Machine-learning estimates, not calculations

The nearest-neighbour pair of F substituting for O and Nb at a site normally held by Mg in rock-salt MgO was studied in ML-estimated HSE06 (remark: shallow levels aren't counted), where its location of ε(+1/0) above the valence band edge equals 6.13 eV.
A complex of a Li_Al substitution and interstitial Fe in wurtzite AlN (space group P63mc) was studied in estimated HSE06 (remark: shallow levels aren't counted), where its position of the +1/0 level above the VBM equals 1.38 eV.